ML-r²SCAN with HSE06 band edges gives a Zn antisite on the Ca site in As1 Ca1 F3 O1 Si1 Zn1 (No. 129) (remark: further charges may be stable) an acceptor ionization energy (-/0) of 2.03 eV.
ML-r²SCAN+rVV10 with HSE06 band edges predicts that a Cu antisite on the Ga site in Cu1 Ga2 Sb1 Te2 (No. 119) (remark: further charges may be stable) has an acceptor ionization energy (-/0) of 0.01 eV.
ML-r²SCAN+rVV10 with HSE06 band edges gives a native Cl interstitial in Cl6 Cs1 Li1 Sn1 (No. 149) (remark: further charges may be stable) an acceptor ionization energy (-/0) of 2.37 eV.
ML-r²SCAN with HSE06 band edges gives Mg at the Y position in La1 O12 Y7 (No. 15) (remark: further charges may be stable) an acceptor ionization energy (-/0) of 1.15 eV.
ML-HSE06 predicts that Cs at the Ba position in Ba4 O10 Sn3 (No. 139) (remark: further charges may be stable) has an acceptor ionization energy (-/0) of 0.50 eV.
ML-HSE06 gives an In vacancy in Ge1 In1 Te1 (No. 166) (remark: further charges may be stable) an acceptor ionization energy (-/0) of 0.00 eV.
ML-r²SCAN with HSE06 band edges gives W at the Ta position in O5 Ta2 (No. 15) (remark: further charges may be stable) an acceptor ionization energy (-/0) of 4.05 eV.
ML-HSE06 gives O at the S position in S3 Zr1 (No. 11) (remark: further charges may be stable) an acceptor ionization energy (-/0) of 2.01 eV.
ML-HSE06 predicts that a S vacancy in Mo1 O1 S1 (No. 187) (remark: further charges may be stable) has an acceptor ionization energy (-/0) of 0.94 eV.
ML-DD-RSH-CAM gives a P vacancy in Mg3 P14 Si8 (No. 14) (remark: further charges may be stable) an acceptor ionization energy (-/0) of 1.21 eV.
ML-DD-RSH-CAM gives Mn at the Hf position in cubic HfV2O7 (No. 205) (remark: further charges may be stable) an acceptor ionization energy (-/0) of 2.61 eV.
ML-HSE06 gives W at the Sb position in Bi1 O9 Sb3 (No. 11) (remark: further charges may be stable) an acceptor ionization energy (-/0) of 3.58 eV.
ML-DD-RSH-CAM predicts that F on O's site in SeI2O6 (C2/c) (remark: further charges may be stable) has an acceptor ionization energy (-/0) of 2.51 eV.
ML-HSE06 predicts that Ag at the Te position in Sc2 Se1 Te2 (No. 12) (remark: further charges may be stable) has an acceptor ionization energy (-/0) of 0.85 eV.
ML-r²SCAN with HSE06 band edges predicts that Al at the Sn position in Ag2 Mg1 S4 Sn1 (No. 82) (remark: further charges may be stable) has an acceptor ionization energy (-/0) of 0.26 eV.
ML-HSE06 predicts that Li on Be's site in K2Na4Be2O5 (P42/mnm) (remark: further charges may be stable) has an acceptor ionization energy (-/0) of 1.20 eV.